ML-r2SCAN gives amorphous Sr60Al21W19 oxide (remark: a learned potential made the glass) a static relative permittivity of 11.7.

ML-r2SCAN predicts that non-crystalline 54.1La2O3–29.4Al2O3–16.5ZrO2 (mol%) (remark: a learned potential made the glass) has a static relative permittivity of 20.5.

ML-r2SCAN gives amorphous Sn52Ge26Ga22 oxide (remark: a learned potential made the glass) a static relative permittivity of 12.5.

ML-r2SCAN gives amorphous As38Ge30Se32 (remark: a learned potential made the glass) a static relative permittivity of 15.2.

ML-r2SCAN gives amorphous Nb46Ti38Co16 oxide (remark: a learned potential made the glass) a static relative permittivity of 25.2.

ML-r2SCAN predicts that non-crystalline 75.8SiO2–18.9CaO–5.3B2O3 (mol%) (remark: a learned potential made the glass) has a static relative permittivity of 5.38.

ML-r2SCAN predicts that non-crystalline 32.5In2O3–39.7HfO2–27.8ZnO (mol%) (remark: a learned potential made the glass) has a static relative permittivity of 17.0.

ML-r2SCAN predicts that non-crystalline 48Ta2O5–27P2O5–25La2O3 (mol%) (remark: a learned potential made the glass) has a static relative permittivity of 14.4.

ML-r2SCAN predicts that amorphous La85Ti15 oxide (remark: a learned potential made the glass) has a static relative permittivity of 25.9.

ML-r2SCAN gives non-crystalline 37Al2O3–39.7HfO2–23.3TiO2 (mol%) (remark: a learned potential made the glass) a static relative permittivity of 14.4.

ML-r2SCAN gives non-crystalline 65SiO2–35SrO (mol%) (remark: a learned potential made the glass) a static relative permittivity of 7.5.

ML-r2SCAN predicts that non-crystalline Hf0.72Sc0.2Zr0.08O1.335N0.377 (remark: a learned potential made the glass) has a static relative permittivity of 22.5.

ML-r2SCAN predicts that amorphous In38Ge28Ga23Sn11 oxide (remark: a learned potential made the glass) has a static relative permittivity of 12.7.

ML-r2SCAN gives non-crystalline 21.2Ta2O5–42.4SiO2–36.4HfO2 (mol%) (remark: a learned potential made the glass) a static relative permittivity of 10.8.

ML-r2SCAN gives non-crystalline 53.6TiO2–11.7Al2O3–17.9ZnO–16.8SnO2 (mol%) (remark: a learned potential made the glass) a static relative permittivity of 19.1.

ML-r2SCAN predicts that non-crystalline 67.7SiO2–26.5TiO2–5.8B2O3 (mol%) (remark: a learned potential made the glass) has a static relative permittivity of 5.62.

ML-r2SCAN gives amorphous B70Y30 oxide (remark: a learned potential made the glass) a static relative permittivity of 8.4.

ML-r2SCAN gives non-crystalline 70.9Ta2O5–10.9Sc2O3–18.2HfO2 (mol%) (remark: a learned potential made the glass) a static relative permittivity of 18.6.

ML-r2SCAN gives amorphous Al77Si12La11 oxynitride with 26% N (remark: a learned potential made the glass) a static relative permittivity of 10.9.

ML-r2SCAN predicts that non-crystalline S27Zn24Te49 (remark: a learned potential made the glass) has a static relative permittivity of 21.0.

ML-r2SCAN gives non-crystalline 51Ta2O5–49Lu2O3 (mol%) (remark: a learned potential made the glass) a static relative permittivity of 16.7.

ML-r2SCAN predicts that non-crystalline 82.6HfO2–8.7Ta2O5–8.7TiO2 (mol%) (remark: a learned potential made the glass) has a static relative permittivity of 19.7.

ML-r2SCAN predicts that non-crystalline As23Mg23Se54 (remark: a learned potential made the glass) has a static relative permittivity of 11.7.

ML-r2SCAN gives non-crystalline 58.2ZnO–25.5In2O3–16.3Ga2O3 (mol%) (remark: a learned potential made the glass) a static relative permittivity of 13.9.